Predictions of a model fitted to DFT for known or invented materials

Crystal, Symmetry, System, Method, Remark, Result
triclinic chloronitrobenzene, "P-1, #2", -, ML-r2SCAN+rVV10, without LO-TO splitting, top optical phonon 3090 cm⁻¹
Pd2SrPb3, P6/mmm, -, ML-DFT-PBEsol, -, bulk modulus 67 GPa
hexagonal Al6Ga2Ni, "P-62m, #189", "point defect V_Ni^{0}, Ni-rich", ML-DFT-r2SCAN, -, defect formation energy 2.1 eV
tetragonal Fe3InBa2O8(201) surface, "P4/mmm, #123", from the bulk band edges, ML-DFT-HSE06, -, ionization potential 5.1 eV